Learned estimates of DFT results for real and hypothetical materials (not first-principles results).

Calculations on Co$_6$Ag$_9$As$_5$S$_{15}$ (R3c) with ML-HSE06 with spin-orbit coupling yield an estimated band gap of 1.5 eV. Calculations on Bi$_2$CrO$_6$ (C2) with ML-HSE06 yield an estimated band gap of 2.7 eV. With ML-DD-r2SCANH with spin-orbit coupling, we obtain for BaHgF$_4$ (C2/c) an estimated band gap of 6.8 eV. Calculations on La$_2$ZrO$_3$ (C2/c) with ML-HSE06 yield an estimated band gap of 0.0 eV.